We used a machine-learned model to estimate what the named method would give for every value below; these are not calculations or measurements. Some random noise has been added.

For Al3Sc(111) on rhombohedral trifluoride-type AlF3(01-12) with P at an areal density of 7.6 nm^-2 trapped beneath the film (remark: this method failed a lab check: a work of adhesion's change between two substrates), surrogate r²SCAN+rVV10 gives the impurity-modified work of separation as 0.59 J m-2.
Here the relaxed film-substrate work of separation for CuPd(110)/zircon-type YVO4(100) with 3.4e14 S atoms per square centimetre between film and substrate (remark: this method failed a lab check: a work of adhesion's change between two substrates) is given by surrogate r²SCAN+rVV10 as 0.6 J m-2.
The value we adopt for the surrogate r2SCAN relaxed separation work (lower of the values for leaving the impurity on the film or on the substrate) of the Ag(001)/ZrO2(100) (polar orthorhombic hafnia type) stack with a sheet density of 9.7e14 Cl atoms per cm² between the layers (remark: not checked against measurements) is about 0.2 J m-2.
Within surrogate r2SCAN, the relaxed work of separation (cost per unit area of detaching the film, with the impurity on the more favourable face) for the interface between Bi(0001) and TiSi2(010) (C49 type) containing S impurities at 1.3e15 cm⁻² (remark: not checked against measurements) comes to about 0.10 J m-2.
For the relaxed work of separation (impurity left on the energetically preferred surface) for Cr(110) deposited over 8.9e14 B atoms per square centimetre on fluorite-type CaF2(111) (remark: this method failed a lab check: a work of adhesion's change between two substrates), the surrogate r²SCAN+rVV10 value is 0.6 J m-2.
The surrogate r²SCAN+rVV10 work of separation for the CuPd(110)-on-rutile-type RuO2(100) interface carrying 7.2 atoms/nm² of H (remark: this method has passed no lab check, and failed one on pairs that react) is 1.5 J m-2.
This section concerns the In(101)/Nb-ended aluminium diboride-type NbB2(0001) interface after the addition of a sheet density of 5.3e14 C atoms per cm² (remark: not checked against measurements), whose relaxed separation energy per unit area in surrogate r2SCAN is 2.00 J m-2.
The value we adopt for the surrogate r2SCAN relaxed film-substrate work of separation of an overlayer of Li(110) on wurtzite-type AlN(11-20) with 3.7e14 F atoms per square centimetre at the buried interface (remark: not checked against measurements) is 1.53 J m-2.
For reference, the surrogate r²SCAN+rVV10 relaxed separation work for Au(001) in contact with CuAl2-type W2B(101) across an interface containing 0.55 ML of S (remark: this method has passed no lab check, and failed one on pairs that react) is 0.8 J m-2.
